Compound  Space group  Case  Method  Remark  Result
Sr2Pd2La  Fdd2  Pd migration by the interstitial mechanism, path: the easiest  ML-r2SCAN on a learned potential's paths  -  E_mig 0.5 eV
orthorhombic Na2SnSe3  Cmc21  -  ML-r2SCAN+rVV10  -  effective mass of holes 1.5 mₑ
Ta2ZnN  P-3m1  -  ML-DFT-r2SCAN  -  ΔEf -0.6 eV atom⁻¹
trigonal Ca2ZrN2  P-3m1  -  ML-DFT-r2SCAN  -  Drude plasma frequency calculated with r2SCAN 3.5 eV
scandium trialuminide (111)/TiSi-terminated Mn5Si3-structured pentatitanium trisilicide (0001) interface  -  -  ML-r2SCAN+rVV10  this method failed a lab check  ideal work of separation 2.6 J/m^2
anti-K2NiF4-type Ca4Bi2O(001) with a hafnium oxide (010) [Pbca] overlayer  -  -  ML-r2SCAN+rVV10 with HSE06 band edges  -  valence band offset of the film with respect to the substrate -4.8 eV
gallium(010)–MoSi2N4 monolayer interface  -  -  ML-r2SCAN+rVV10  -  ideal work of separation (unrelaxed) 0.3 J/m^2
a-Si–Te–Se (43 at.% Si, 22 at.% Te and 35 at.% Se)  -  -  ML-r2SCAN+rVV10  a learned potential made the glass  modulus of elasticity 22 GPa
cubic zinc telluride (110) with an orthorhombic perovskite yttrium scandate (100) overlayer  -  -  ML-r2SCAN+rVV10 with HSE06 band edges  -  valence band offset of the film with respect to the substrate -2.5 eV
a-Ge–Si–As–Se–S (11 at.% Ge, 9 at.% Si, 28 at.% As, 9 at.% Se and 43 at.% S)  -  -  ML-DFT-HSE06  a learned potential made the glass  predicted bandgap without tail states 2.5 eV
MgFe3Bi2  I41/amd  -  ML-r2SCAN+rVV10  -  ΔEf 0.2 eV atom⁻¹
ZnPt6Al  P4/mmm  -  ML-DFT-r2SCAN  -  predicted Eg 0.0 eV
Ca2Pd4Zn3Al  P-4m2  -  ML-DFT-r2SCAN  -  ωp 4.9 eV
junction between Ba0.5Sr0.5Zr0.25Hf0.75O3 and strontium stannate grown on CaTiO3(001)  -  -  an ML model of a dielectric-dependent hybrid + spin-orbit coupling  this method failed a lab check  conduction band offset of the second layer with respect to the first layer -1.3 eV
a-Al0.7Sr0.22Si0.08Ox  -  -  ML-r2SCAN with HSE06's shift  a learned potential made the glass; this method failed a lab check  predicted optical band gap Eg from the Tauc plot 5.5 eV
orthorhombic CdBeSi2N4  Pmc21  -  ML-HSE06 with spin-orbit coupling where it matters  -  electron band mass 0.4 mₑ
cubic Th6SiCl15  Im-3m  -  ML-r2SCAN+rVV10  -  ωp 1.3 eV
amorphous B56Al28Zn16 oxide  -  -  ML-r2SCAN+rVV10  a learned potential made the glass  density 2.8 g/cm3
monoclinic LaY3Ag8Bi4S16  P21  -  ML-DFT-r2SCAN  without LO-TO splitting  highest Γ-point phonon frequency 312 cm-1
orthorhombic VAuB3  Cmcm  (131) face  ML-DFT-PBEsol  -  work function 5.0 eV
tetragonal NiGe6Si  P4/nmm  (102) face  ML-DFT-r2SCAN  -  work function 4.7 eV
HfCuMo4N8  P4mm  -  ML-DFT-HSE06  -  predicted Eg 0.0 eV
a-SrBaOx (Sr:Ba = 71:29)  -  -  ML-r2SCAN+rVV10  a learned potential made the glass  density 4.7 g/cm3
monoclinic RbCuSiS3  C2/m  Sb replacing Si, in the growth regime where the defect forms most readily  ML-r2SCAN+rVV10 with HSE06 band edges  further charges may be stable  ΔHf (EF = E_VBM + Eg/2) 1.3 eV
amorphous Hf0.8Ca0.2O1.8 on monolayer MoS2  -  -  ML-r2SCAN with hybrid band edges  a learned potential made the glass; this method failed a lab check  conduction band offset of the insulator with respect to the semiconductor 2.9 eV
orthorhombic Ca2CuF6  Cmce  -  ML-r2SCAN and HSE06  -  static dielectric constant 7
orthorhombic Dy4Zr4Zn2Ga4O23  Pnma  -  ML-DFT-r2SCAN  without LO-TO splitting  highest Γ-point phonon frequency 764 cm-1
tetragonal PuBiSb2As2P4O24  I-4  -  ML-r2SCAN+U  -  electron band mass 21 mₑ
NiMg4Si3  P4/mmm  -  ML-r2SCAN+rVV10  -  shear modulus G 35 GPa
hexagonal zirconium(0001)/pyrochlore-type lanthanum zirconate (110) interface  -  -  ML-r2SCAN+rVV10 with HSE06 band edges  this method failed a lab check  electron injection barrier 1.4 eV
rhombohedral AgAl9  R-3m  (0001) face  ML-DFT-r2SCAN  -  DFT-r2SCAN NH3 adsorption energy -0.6 eV
a-Al0.58Si0.23Zr0.1B0.09Ox  -  -  ML-DFT-r2SCAN  a learned potential made the glass  static relative permittivity 8